Learned estimates of DFT results (not calculations)

Within ML-r2SCAN, orthorhombic TlDyF$_{7}$ [F222, No. 22] is found to have an inverse volume compressibility of 62 GPa. Ta5Nb4Cd2 [C2/m] was studied in ML-r2SCAN, where its ε$_{2}$^inter(0.75 eV) equals 72. Within ML-r2SCAN, tetragonal YbIn$_{7}$As$_{7}$Rh$_{14}$Au [P4/mmm, No. 123] is found to have an ε$_{2}$^inter(1.25 eV) of 27. Within ML-r2SCAN, La15MoO16Se4S8 [Pmm2] is found to have a V/N of 20 Å^3/atom. monoclinic Cu$_{2}$Fe$_{2}$ZnKF$_{15}$ [C2/m, No. 12] was studied in ML-r2SCAN+U, where its DOS effective mass m$_{d}$* of the conduction band equals 7 m_0. hexagonal Mo$_{3}$Lu$_{5}$ [P6$_{3}$/mcm, No. 193] was studied in ML-r2SCAN, where its ρ × λ (worst axis) equals 34 ×10⁻¹⁶ Ω m². tetragonal Al$_{2}$HgTe$_{4}$ [I-4, No. 82] (temp. 300 K) was studied in ML-r2SCAN+rVV10, where its κ-weighted median phonon relaxation time equals 45 ps. Within ML-r2SCAN, orthorhombic Zn$_{2}$BaAs$_{2}$ [Pmn2$_{1}$, No. 31] (temp. 300 K) is found to have a % of heat-carrying phonon scattering from 4ph processes of 7.